Machine-learned estimates follow: all values approximate what the named method would give, and none is a calculation or measurement. Some random noise has been added.

What does surrogate HSE06 give for the association energy (energy released on pairing, with all species neutral) of a single Ca atom replacing Hf and an interstitial Mn atom side by side in monoclinic HfO2? 5.8 eV.
With surrogate r2SCAN, the relaxed separation work for K(110) on FeB-type TiSi(001) with 6.4 atoms of C per square nanometre between them (remark: not checked against measurements) is 0.9 J/m2.
Using surrogate HSE06, we find that the neutral-interstitial binding energy for interstitial Cr trapped by a cluster of one Sb substituted next to a vacancy in silicon is 2.55 eV.
With exchange and correlation described by surrogate r2SCAN, the segregation energy per atom (most stable interface position minus a position inside the semiconductor) for the Se-on-Si substitution at the interface that Si(001) forms with amorphous In0.9P0.1O1.6 (remark: an idealized interface; a learned potential made the glass) is about -1.7 eV.
